Surrogate-model predictions

[surrogate hybrid DFT (HSE06)] sphalerite (SZn), defect pair of a C interstitial and Zn-site Nb: binding energy (Nb_{Zn} (q = +1) + C_{i} (q = 0) ⇌ (Nb_{Zn}-C_{i}) (q = +1), positive if bound) = 0.71 eV
[surrogate hybrid DFT (HSE06)] sapphire (Al2O3), defect pair of a K interstitial and Al-site Ga: binding energy (Ga_{Al} (q = 0) + K_{i} (q = +1) ⇌ (Ga_{Al}-K_{i}) (q = +1), positive if bound) = 0.1 eV
[ML-predicted hybrid DFT (HSE06)] cubic AsB, defect pair of B-site Sn and B-site Si: binding energy (Si_{B} (q = +1) + Sn_{B} (q = +1) + e⁻ ⇌ (Si_{B}-Sn_{B}) (q = +1), positive if bound) = -0.4 eV
[ML-estimated hybrid DFT (HSE06)] anatase O2Ti, defect pair of Ti-site Zr and Ti-site Y: binding energy (Fermi level at the conduction band minimum, positive if bound) = -0.09 eV
[surrogate hybrid DFT (HSE06)] m-O2Zr, defect pair of a H interstitial and Zr-site Cd: binding energy (neutral pair from neutral constituents, positive if bound) = 4.56 eV
[surrogate hybrid DFT (HSE06)] α-quartz GeO2 in P3121, Zn on Ge's site next to interstitial Cl: binding energy (neutral pair from neutral constituents, positive if bound) = 3.5 eV
[ML-hybrid DFT (HSE06)] beta-N4Si3, defect pair of N-site P and N-site Br: binding energy (Fermi level at the conduction band minimum, positive if bound) = -0.3 eV
[estimated hybrid DFT (HSE06)] OZn, defect pair of a Cu interstitial and Zn-site Nb: binding energy (neutral pair from neutral constituents, positive if bound) = -0.16 eV
[surrogate hybrid DFT (HSE06)] 2H-MoS2 in P63/mmc, Sn on Mo's site next to interstitial Co: binding energy (Sn_{Mo} (q = -1) + Co_{i} (q = +1) ⇌ (Sn_{Mo}-Co_{i}) (q = 0), positive if bound) = 0.59 eV
[estimated hybrid DFT (HSE06)] Si, defect pair of a Cu interstitial and a substitutional O dopant: binding energy (Fermi level at the conduction band minimum, positive if bound) = 1.69 eV
[ML-estimated hybrid DFT (HSE06)] 4H-CSi in No. 186, defect pair of C-site S and Si-site Li: binding energy (Li_{Si} (q = -2) + S_{C} (q = +2) ⇌ (Li_{Si}-S_{C}) (q = 0), positive if bound) = 3.19 eV
[ML-predicted hybrid DFT (HSE06)] wurtzite BeO, defect pair of a N interstitial and Be-site Ag: binding energy (Ag_{Be} (q = 0) + N_{i} (q = +1) ⇌ (Ag_{Be}-N_{i}) (q = +1), positive if bound) = 1.21 eV
[estimated hybrid DFT (HSE06)] α-quartz SiO2 in P3221, vacancy of Si next to interstitial H: binding energy (Fermi level at the valence band maximum, positive if bound) = 1.47 eV
[ML-estimated hybrid DFT (HSE06)] GaP, defect pair of a H interstitial and Ga-site Na: binding energy (Na_{Ga} (q = -2) + H_{i} (q = +1) ⇌ (Na_{Ga}-H_{i}) (q = -1), positive if bound) = 1.63 eV
[surrogate hybrid DFT (HSE06)] InP, defect pair of In-site Ta and In-site Re: binding energy (Re_{In} (q = +1) + Ta_{In} (q = +2) ⇌ (Re_{In}-Ta_{In}) (q = +3), positive if bound) = -0.45 eV
[estimated hybrid DFT (HSE06)] GaN, defect pair of a Cr interstitial and Ga-site Ca: binding energy (Fermi level at the valence band maximum, positive if bound) = 1.51 eV